Machine-learning estimates, not calculations

Crystal  Symmetry  Case  Functional  Result
garnet Y3Al5O12  -  0 state of interstitial Sn  ML-r2SCAN  migration barrier 0.63 eV
BeO  P63mc  Sb on Be moving with a neighbouring V_Be with charge +1, wurtzite  ML-HSE06  long-range migration barrier 2.72 eV
In2O3  Ia-3  B atom at an interstitial site carrying total charge +1, bixbyite  ML-r2SCAN  activation energy for migration 1.68 eV
zinc-blende AlAs  -  Ar interstitial with charge 0  ML-r2SCAN  migration energy 1.13 eV
zinc-blende GaSb  -  interstitial Pd atoms in charge state 0  ML-estimated r2SCAN  diffusion barrier 0.29 eV
tetragonal SrTiO3  -  interstitial H atoms in charge state -1  ML-estimated HSE06  long-range migration barrier 0.92 eV
3C-SiC  -  -2 state of O(i)  ML-predicted r2SCAN  migration enthalpy 2.51 eV
BN  -  interstitial Cu [+2], hexagonal  ML-estimated r2SCAN  activation energy for migration 0.25 eV
InP  -  C_P + V_P complex carrying total charge -2, zinc-blende  surrogate r2SCAN  activation energy for migration 2.12 eV
NTi  Fm-3m, no. 225  vacancy-mediated vanadium diffusion on the N sublattice, rock-salt  ML-estimated r2SCAN meta-GGA  migration barrier 3.78 eV
GaP  F-43m  interstitial selenium diffusion, zinc-blende, charge +2  surrogate r2SCAN  long-range migration barrier 1.31 eV
HfO2  Pca21  Lu on the Hf site paired with a Hf vacancy in charge state -5, polar orthorhombic  ML-estimated r2SCAN  migration enthalpy 2.92 eV
ZnS  F-43m  Ga_int with charge +1, zinc-blende  ML-estimated r2SCAN  rate-limiting migration barrier 1.01 eV
β-Si3N4  -  +3 state of In on interstitial sites  surrogate r2SCAN  migration barrier 0.21 eV
Sc2O3  -  Co interstitial with charge +2, bixbyite  ML-estimated r2SCAN  migration barrier 1.47 eV
La2O3  -  interstitial Ta atom with charge +5, hexagonal  estimated HSE06  diffusion barrier 1.88 eV